At the ML-r2SCAN+rVV10 with HSE06 band edges level, I41/amd WB (001) on top of Fm-3m Na2Se (110), lattice match 2 (remark: this method failed a lab check) shows a ΦBn of 0.61 eV.
According to ML-r2SCAN+rVV10, monolayer MoTe2 on VN(100) has a Wad (unrelaxed) of 0.61 J/m².